Output of a DFT surrogate for materials that may not exist (not calculations).

With ML-r2SCAN and r2SCAN+rVV10, we obtain for AgFe2AlTe4 in I-42m a static dielectric constant of 10.3.
Calculations on Mg$_{2}$Sc$_{2}$Zn$_{7}$Mo$_{2}$N$_{12}$(110) surface in C2/c with ML-DFT (r2SCAN) yield an ionization energy of 4.77 eV.
With ML-r2SCAN+rVV10, we obtain for amorphous La47Si45Al8 oxide (remark: a learned potential made the glass) a Young's modulus of 78 GPa.
Calculations on CdIn$_{2}$Se$_{2}$S$_{2}$(100) surface in F$\bar{4}$3m with ML-r2SCAN+rVV10 yield a surface energy of 0.54 J/m2.